Formula, Space group, Functional, Formation energy from the elements [eV atom⁻¹]
GeInO2, "R-3m, rhombohedral", ML-r2SCAN meta-GGA, -1.3
RhMnB, Fddd, ML-r2SCAN meta-GGA, -0.4
Sc2ReSn2, C2/m, ML-r2SCAN meta-GGA, -0.4
Ag8Sc7MoF32, "P-1, triclinic", ML-r2SCAN meta-GGA, -3.1